Task: estimate the ML-r²SCAN+rVV10 result for α-V3S(101) covered by CrB-type NiB(111) (remark: this method failed a lab check).
Answer: ideal work of separation 3.76 J/m2

Task: estimate the ML-hybrid DFT (HSE06) result for SbCF (space group C2/m, No. 12).
Answer: predicted bandgap energy 1.21 eV